Machine-learning estimates, not calculations

Crystal	Method	Work of separation W$_{sep}$ [J m-2]
Pm-3m LaAlO3(110) on Fm-3m ScN(100)	estimated r2SCAN+rVV10	1.31
Cu$_6$Sn$_5$ (100) [C2/c] deposited on Ti$_5$Te$_4$ (110) [I4/m]	estimated r2SCAN+rVV10	0.89